orthorhombic Cs3SeCl(001) surface [Pnma, no. 62]
functional: ML-r2SCAN
E_vac − E_VBM: 2.90 eV

trigonal Ga2In2Pd4Mg3 [P-3m1, no. 164]
functional: ML-r2SCAN
ħω_p: 6.23 eV

tetragonal Pt2PdIn6Sr4(001) surface [P4mm, no. 99]
functional: ML-r2SCAN
electron work function: 2.67 eV

tetragonal Al2BiS4 [P4/nnc, no. 126], N at the S position (N_S), defect formation energy minimized over growth conditions
functional: ML-r2SCAN with HSE06 band edges
remark: further charges may be stable
defect formation energy E^f for a mid-gap Fermi level: 1.91 eV

orthorhombic Sc5Y13Ca2S14 [Cmcm, no. 63]
functional: ML-HSE06
estimated VBM–CBM gap: 0.00 eV

Pt(111) (Fm-3m)/KInTe2(100) (I4/mcm) stack
functional: ML-r2SCAN+rVV10 with HSE06 band edges
remark: this method failed a lab check
electron injection barrier: 0.36 eV

SnGe [P63mc], (10-13) surface
functional: ML-r2SCAN
surface energy σ: 0.88 J/m^2

amorphous Si65La29Ti6 oxide
functional: ML-r2SCAN
remark: a learned potential made the glass
formation energy per atom: -3.17 eV per atom

amorphous zinc tin gallium oxide (Zn0.65Sn0.21Ga0.14O1.28)
functional: ML-r2SCAN+rVV10
remark: a learned potential made the glass
formation energy per atom: -1.68 eV per atom

rhombohedral Al4HgP4Se [R3m, no. 160], Se antisite on the Hg site (Se_Hg), defect formation energy minimized over growth conditions
functional: ML-r2SCAN+rVV10 with HSE06 band edges
remark: further charges may be stable
defect formation energy E^f for a mid-gap Fermi level: 1.86 eV

triclinic H25C28S3N3 [P-1, no. 2]
functional: ML-r2SCAN+rVV10
formation energy: 0.03 eV per atom

Au(001)/Sc-terminated ScB2(11−21) (aluminium diboride type) interface
functional: ML-r2SCAN+rVV10
remark: this method failed a lab check
separation work: 2.87 J/m^2